a-Si0.72Mg0.25Ge0.03O1.75 by ML-r²SCAN+rVV10 (remark: a learned potential made the glass) -> Young's modulus 74 GPa
orthorhombic Mo1 Pb1 in Cmcm by ML-r²SCAN, quasi-harmonic to first order -> mean linear thermal expansion at 300 K by r2SCAN 15 10⁻⁶/K
tetragonal Mg1 Pd2 Ta1 in P4/mmm by ML-r²SCAN -> estimated band gap 0.0 eV
rhombohedral Ca2 Cu9 La1 in R-3m by ML-r²SCAN -> energy of formation -0.1 eV/atom